Machine-learning estimates, not calculations

1. CuAu (101) bonded to Li2SiO3 (100) (lithium metasilicate structure): ML-predicted r2SCAN+rVV10 (remark: this method failed a lab check: a work of adhesion's change between two substrates) work of separation 0.49 J/m²
2. P63/mmc Mg(10-10) on P4/mmm MnIr(101): ML-predicted r2SCAN+rVV10 work of separation 2.69 J/m²
3. R-3m KErS2(10-14) on R-3m RbLuS2(10-14): ML-predicted r2SCAN+rVV10 work of separation 1.09 J/m²
4. NbB (010) [Cmcm] on top of SrMoO4 (101) [I41/a]: ML-predicted r2SCAN+rVV10 (remark: this method failed a lab check: work of separation) work of separation 1.49 J/m²
5. Al (111) bonded to Y-terminated YB2 (0001) (aluminium diboride structure): ML-predicted r2SCAN+rVV10 (remark: this method has passed no lab check, and failed one on pairs that react) work of separation 2.4 J/m²
6. P4/mcc NbTe4(100) on Ibam Ti6Ge5(011): ML-predicted r2SCAN+rVV10 work of separation 1.89 J/m²
7. Re (0001) bonded to N-terminated Ta2N (0001) (ε-Fe2N structure): ML-predicted r2SCAN+rVV10 (remark: this method has passed no lab check, and failed one on pairs that react) work of separation 3.58 J/m²
8. P63/mcm Hf5Ge3(10-10) on Fd-3m LaRh2(100): ML-predicted r2SCAN+rVV10 work of separation 3.79 J/m²
9. Pm-3m NiAl(110) on Fd-3m ZnAl2O4(110): ML-predicted r2SCAN+rVV10 (remark: this method failed a lab check: work of separation) work of separation 1.5 J/m²
10. P42/mmc PtS(110) on P42/mnm SnO2(100): ML-predicted r2SCAN+rVV10 work of separation 1.17 J/m²
11. CoPt (001) [P4/mmm] on top of Co2MnAl (100) [Fm-3m]: ML-predicted r2SCAN+rVV10 work of separation 5.05 J/m²
12. Pt (100) [Fm-3m] on top of ScGe2 (010) [Cmcm]: ML-predicted r2SCAN+rVV10 work of separation 4.78 J/m²
13. Na2Se (111) [Fm-3m] on top of SrAs (10-10) [P-62m]: ML-predicted r2SCAN+rVV10 work of separation 0.57 J/m²
14. LaMg3 (110) [Fm-3m] on top of VTc (110) [Pm-3m]: ML-predicted r2SCAN+rVV10 work of separation 3.04 J/m²
15. NbRh3 (110) [Pm-3m] on top of Bi2In4S9 (100) [P21/m]: ML-predicted r2SCAN+rVV10 (remark: this method failed a lab check: work of separation) work of separation 1.88 J/m²
16. P63/mmc MnAs(10-10) on I41md NbAs(103): ML-predicted r2SCAN+rVV10 work of separation 1.32 J/m²
17. Cu3Au (111) bonded to Mo-terminated Mo3Si (110) (A15 structure): ML-predicted r2SCAN+rVV10 (remark: this method has passed no lab check, and failed one on pairs that react) work of separation 3.94 J/m²
18. Li2S (110) [Fm-3m] on top of ZnAl2O4 (110) [Fd-3m]: ML-predicted r2SCAN+rVV10 work of separation 1.33 J/m²
19. NiS (02-21) [R3m] on top of LaInO3 (100) [Pnma]: ML-predicted r2SCAN+rVV10 (remark: this method failed a lab check: work of separation) work of separation 1.05 J/m²
20. Pnma BaBr2(100) on P42/nmc ZrO2(001): ML-predicted r2SCAN+rVV10 work of separation 0.55 J/m²
21. Sb (0001) [R-3m] on top of Ti3Al (0001) [P63/mmc]: ML-predicted r2SCAN+rVV10 work of separation 1.83 J/m²
22. GaGeTe (0001) [R-3m] on top of Bi2Se3 (0001) [R-3m]: ML-predicted r2SCAN+rVV10 work of separation 0.3 J/m²
23. Be (0001) bonded to Ta2C (0001) (anti-CdI2 structure): ML-predicted r2SCAN+rVV10 (remark: this method has passed no lab check, and failed one on pairs that react) work of separation 4.64 J/m²
24. I4/mcm Pt3Ge(112) on P6/mmm ZrB2(10-11): ML-predicted r2SCAN+rVV10 work of separation 4.08 J/m²
25. W (111) [Im-3m] on top of RbF (100) [Fm-3m]: ML-predicted r2SCAN+rVV10 (remark: this method failed a lab check: work of separation) work of separation 0.77 J/m²
26. Pm-3m YZn(100) on I-42d CuBSe2(101): ML-predicted r2SCAN+rVV10 (remark: this method failed a lab check: work of separation) work of separation 2.41 J/m²
27. NdGa2 (10-11) [P6/mmm] on top of Y2C3 (110) [I-43d]: ML-predicted r2SCAN+rVV10 work of separation 1.99 J/m²
28. Li2S (110) [Fm-3m] on top of AgCuS (010) [Cmcm]: ML-predicted r2SCAN+rVV10 work of separation 0.37 J/m²
29. NbTe2 (20-1) [C2/m] on top of MoO2 (100) [P42/mnm]: ML-predicted r2SCAN+rVV10 work of separation 0.36 J/m²
30. R-3c Ti2O3(01-12) on Fm-3m CoSi2(110): ML-predicted r2SCAN+rVV10 work of separation 1.76 J/m²
31. R-3m PtTe(0001) on Cmcm ZrTe5(010): ML-predicted r2SCAN+rVV10 work of separation 0.3 J/m²
32. RuAl (100) [Pm-3m] on top of LaRu2 (100) [Fd-3m]: ML-predicted r2SCAN+rVV10 work of separation 4.92 J/m²